Within an ML model of a dielectric-dependent hybrid with spin–orbit coupling, a LaScO$_3$/KTaO$_3$ heterostructure grown on LaGaO$_3$(001) (remark: this method failed a lab check) is found to have an electron barrier from the first layer into the second of -2.65 eV.
Within an ML model of a dielectric-dependent hybrid with spin–orbit coupling, a Sr$_{0.5}$Ca$_{0.5}$ZrO$_3$/SrSnO$_3$ heterostructure grown on AgTa$_{0.25}$Sb$_{0.75}$O$_3$(001) (remark: this method failed a lab check) is found to have an electron barrier from the first layer into the second of -1.66 eV.
the interface of BiAl₀.₂₅Lu₀.₇₅O₃ with Sr₀.₅Pb₀.₅Hf₀.₅Ti₀.₅O₃, strained to BaHf₀.₂₅Ti₀.₇₅O₃ (001) was studied in an ML model of a dielectric-dependent hybrid with spin–orbit coupling (remark: this method failed a lab check), where its electron barrier from the first layer into the second equals -0.12 eV.
Within an ML model of a dielectric-dependent hybrid with spin–orbit coupling, a Ba$_{0.5}$Sr$_{0.5}$TiO$_3$/KNbO$_3$ heterostructure grown on SrTiO$_3$(001) (remark: this method failed a lab check) is found to have an electron barrier from the first layer into the second of -0.63 eV.
Within an ML model of a dielectric-dependent hybrid with spin–orbit coupling, a β-(Al$_{0.375}$Ga$_{0.625}$)$_2$O$_3$/β-AlGaO$_3$ heterostructure grown on β-Al$_{0.25}$In$_{0.25}$Ga$_{1.5}$O$_3$($\bar{2}$01) (remark: this method failed a lab check) is found to have an electron barrier from the first layer into the second of 0.25 eV.
a β-(Al$_{0.75}$Ga$_{0.25}$)$_2$O$_3$/β-Ga$_2$O$_3$ heterostructure grown on β-Ga$_2$O$_3$(010) was studied in an ML model of a dielectric-dependent hybrid with spin–orbit coupling (remark: this method failed a lab check), where its electron barrier from the first layer into the second equals -1.45 eV.
a β-AlIn$_{0.5}$Ga$_{0.5}$O$_3$/β-Al$_{1.5}$In$_{0.25}$Ga$_{0.25}$O$_3$ heterostructure grown on β-Al$_{1.25}$In$_{0.5}$Ga$_{0.25}$O$_3$($\bar{2}$01) was studied in an ML model of a dielectric-dependent hybrid with spin–orbit coupling (remark: this method failed a lab check), where its electron barrier from the first layer into the second equals 0.63 eV.
Within an ML model of a dielectric-dependent hybrid with spin–orbit coupling, PbHf0.25Ge0.75O3/PbHfO3 on Ba0.5Pb0.5Zr0.5Ge0.5O3(001) (remark: this method failed a lab check) is found to have an electron barrier from the first layer into the second of 0.57 eV.